Surrogate-model predictions

crystal  method  remark  work of separation [J/m²]
hexagonal LiPd(0001)/cubic NaCl(110) interface  ML-estimated r2SCAN+rVV10  this method failed a lab check: work of separation  0.56
Cmcm Ta3N5(001) on R-3m RbTmO2(10-14)  ML-estimated r2SCAN+rVV10  -  1.34
Fe(110) on Y2O3(110) (bixbyite type)  ML-estimated r2SCAN+rVV10  this method failed a lab check: a work of adhesion's change between two substrates  1.23
cubic YPt3(110)/cubic PrMg(110) interface  ML-estimated r2SCAN+rVV10  -  4.24
rhombohedral NaRhO2(0001)/trigonal SiO2(10-10) interface  ML-estimated r2SCAN+rVV10  -  1.59
tetragonal Mo5Si3(100)/tetragonal Ba2ZrS4(001) interface  ML-estimated r2SCAN+rVV10  this method failed a lab check: work of separation  1.77
hexagonal Ru(10-10)/cubic LaPd3(100) interface  ML-estimated r2SCAN+rVV10  -  3.71
hexagonal La(0001)/trigonal Co2AlSi2(11-20) interface  ML-estimated r2SCAN+rVV10  -  2.82
trigonal Sb2Te(0001)/hexagonal Be(10-10) interface  ML-estimated r2SCAN+rVV10  -  0.94
cubic TmIn3(110)/rhombohedral TlBiTe2(10-14) interface  ML-estimated r2SCAN+rVV10  this method failed a lab check: work of separation  1.23
Y(0001) on YOF(0001) (rhombohedral oxyfluoride type)  ML-estimated r2SCAN+rVV10  this method failed a lab check: a work of adhesion's change between two substrates  0.85
cubic LaB6(111)/orthorhombic TiB(101) interface  ML-estimated r2SCAN+rVV10  -  2.9